Machine-learning estimates, not calculations

monoclinic ZrO2 (space group P21/c), Ag on Zr's site next to W on Zr's site / estimated HSE06 (remark: shallow levels aren't counted) / ε(-1/-2) − E_V: 3.6 eV
rutile TiO2, extra Cr atom between lattice sites adjacent to Ca at a site normally held by Ti / ML-HSE06 (remark: shallow levels aren't counted) / -1/-2 level relative to the VBM: 3.19 eV
HfSiO4 (space group I41/amd), Ga on Si's site next to Sr on Hf's site / estimated HSE06 (remark: shallow levels aren't counted) / thermodynamic charge transition level (+1/0) from the valence band: 0.34 eV
baddeleyite-type HfO2, calcium atom occupying a hafnium site beside calcium at a hafnium site / ML-predicted HSE06 (remark: shallow levels aren't counted) / (0/-1) level measured from the valence band maximum: 1.07 eV
sinoite (Si2N2O), N vacancy with Ge at a site normally held by Si as its nearest neighbour / ML-predicted HSE06 (remark: shallow levels aren't counted) / -1/-2 level relative to the VBM: 5.74 eV
diamond, Cl interstitial as a nearest neighbour of one H atom in an interstitial position / ML-estimated HSE06 (remark: shallow levels aren't counted) / thermodynamic charge transition level (0/-1) from the valence band: 5.04 eV
wurtzite GaN (space group P63mc), Hf_Ga-O_i pair / ML-HSE06 (remark: shallow levels aren't counted) / E(+1/-1) − E_VBM: 2.08 eV
h-BN, interstitial lithium beside an oxygen atom occupying a nitrogen site / ML-HSE06 (remark: shallow levels aren't counted) / 0/-1 thermodynamic level (from VBM): 5.52 eV